Values estimated by a neural network for real and hypothetical materials (not simulated directly)

Sc2Ni2Rh4B (I4/mmm) | ML-r²SCAN | reflectance (633 nm) 55.9 %
LaPdIrIn2 (P4/nmm) | ML-r²SCAN | reflectance (633 nm) 54.8 %
Pt8TlK (#139) | ML-r²SCAN | reflectance (633 nm) 65.2 %
IrRhMg4La2 (#38) | ML-r²SCAN | reflectance (633 nm) 53.3 %
Ga4RhMg (#51) | ML-r²SCAN | reflectance (633 nm) 61.9 %
In2Ga3Y (#164) | ML-r²SCAN | reflectance (633 nm) 76.8 %
CrPd5Te (#123) | ML-r²SCAN | reflectance (633 nm) 62.8 %
Rh2Zr2Hf (#127) | ML-r²SCAN | reflectance (633 nm) 55.7 %